Estimated by a model fitted to DFT

surrogate r2SCAN+rVV10 gives a film of NbIr(101) on AgAlTe₂(110) (remark: this method failed a lab check: work of separation) a separation work of 1.8 J/m^2.
surrogate r2SCAN+rVV10 gives P63/mmc Sm(0001) on I4/mcm CuAl2(211) a separation work of 2.63 J/m^2.
surrogate r2SCAN+rVV10 predicts that a film of Sc₅Si₃(0001) on CoSi₂(111) has a separation work of 3.27 J/m^2.
surrogate r2SCAN+rVV10 predicts that a film of LaPt₂(110) on Er₂O₂Se(01-11) (remark: this method failed a lab check: work of separation) has a separation work of 1.36 J/m^2.
surrogate r2SCAN+rVV10 gives a film of BaZnOS(010) on cubic PbTiO₃(100) a separation work of 0.63 J/m^2.
surrogate r2SCAN+rVV10 predicts that a film of NbGa₃(101) on TiRu(110) has a separation work of 3.85 J/m^2.
surrogate r2SCAN+rVV10 predicts that a film of ScAlN₂(010) [wurtzite (10-10)] on cubic C(111) has a separation work of 3.54 J/m^2.
surrogate r2SCAN+rVV10 gives Fm-3m YSe(100) on P63/mmc BN(0001) (remark: this method failed a lab check: work of separation) a separation work of 0.35 J/m^2.
surrogate r2SCAN+rVV10 predicts that a film of TaSi₂(10-10) on Pd₃B(001) has a separation work of 3.38 J/m^2.
surrogate r2SCAN+rVV10 predicts that a film of MgSe(100) on NaMgF₃(010) has a separation work of 0.94 J/m^2.
surrogate r2SCAN+rVV10 predicts that a film of Mn₂Au(001) on HoTe(100) has a separation work of 1.76 J/m^2.
surrogate r2SCAN+rVV10 gives Pnma Co2Si(001) on Im-3m Ta(110) a separation work of 4.77 J/m^2.
surrogate r2SCAN+rVV10 gives C2/m NbTe2(20-1) on C2/c Nb2O5(100) (remark: this method failed a lab check: work of separation) a separation work of 0.33 J/m^2.
surrogate r2SCAN+rVV10 gives a Cr(110)/BaWO₄(001) stack (remark: this method failed a lab check: a work of adhesion's change between two substrates) an ideal work of separation (W_sep) of 1.4 J/m^2.
surrogate r2SCAN+rVV10 gives Pm-3m Ni3Si(100) on F-43m GaP(100) (remark: this method failed a lab check: work of separation) a separation work of 3.77 J/m^2.
surrogate r2SCAN+rVV10 gives P6/mmm ZrB2(10-11) on Pm-3m FeNi3(100) a separation work of 4.23 J/m^2.
surrogate r2SCAN+rVV10 gives a film of AgI(110) on PtP₂(110) a separation work of 0.67 J/m^2.
surrogate r2SCAN+rVV10 gives a film of tetragonal YSi₂(001) on TiSi₂(111) (Fddd) a separation work of 1.99 J/m^2.
surrogate r2SCAN+rVV10 gives Pm-3m ScF3(110) on I4/mmm Bi2O2Te(103) a separation work of 0.55 J/m^2.
surrogate r2SCAN+rVV10 predicts that a film of CuS(0001) on hexagonal ZnS(0001)A (remark: this method failed a lab check: work of separation) has a separation work of 0.55 J/m^2.
surrogate r2SCAN+rVV10 predicts that a film of PbSe(110) on FeSi(110) has a separation work of 1.62 J/m^2.
surrogate r2SCAN+rVV10 predicts that a film of Bi₂Ru₂O₇(111) on ZrSiSe(001) has a separation work of 0.52 J/m^2.
surrogate r2SCAN+rVV10 predicts that a Ni(001)/NiGe(111) stack (remark: this method has passed no lab check, and failed one on pairs that react) has an ideal work of separation (W_sep) of 3.68 J/m^2.
surrogate r2SCAN+rVV10 predicts that Cmcm NbB(001) on P63/mmc Be(0001) has a separation work of 3.66 J/m^2.
surrogate r2SCAN+rVV10 gives a Sr(001)/SrMoO₄(001) stack (remark: this method failed a lab check: a work of adhesion's change between two substrates) an ideal work of separation (W_sep) of 0.81 J/m^2.
surrogate r2SCAN+rVV10 gives a film of Cd(0001) on SnSe(100) (Pnma) (remark: this method failed a lab check: work of separation) a separation work of 0.53 J/m^2.
surrogate r2SCAN+rVV10 gives a film of SrGa₄O₇(110) on BaO(100) a separation work of 1.4 J/m^2.
surrogate r2SCAN+rVV10 gives a Sb(0001)/TiAl-terminated Ti₃AlC(111) stack (remark: this method has passed no lab check, and failed one on pairs that react) an ideal work of separation (W_sep) of 1.89 J/m^2.
surrogate r2SCAN+rVV10 gives a film of PtS(100) on SrF₂(111) a separation work of 0.59 J/m^2.
surrogate r2SCAN+rVV10 gives a film of MgAu(110) on AgBr(100) (remark: this method failed a lab check: work of separation) a separation work of 0.97 J/m^2.
surrogate r2SCAN+rVV10 predicts that P63/mmc Sr(0001) on Fm-3m SrS(100) (remark: this method failed a lab check: work of separation) has a separation work of 0.47 J/m^2.
surrogate r2SCAN+rVV10 predicts that a film of Ni₃Sn₄(001) on PtSn₂(110) has a separation work of 1.53 J/m^2.